crystal	symmetry	functional	optical anisotropy Δn in the long-wavelength limit
Cd2Si(P2O7)2	C2/c	ML-r2SCAN shifted to the HSE06 gap	0.0231
Ti5TcO12	P-421m	ML-r2SCAN shifted to the HSE06 gap	0.110
C14H18Cl2N2Hg	No. 2	ML-r2SCAN+rVV10 shifted to the HSE06 gap	0.228
Fr2MgF4	I4/mmm	ML-r2SCAN shifted to the HSE06 gap	0.0036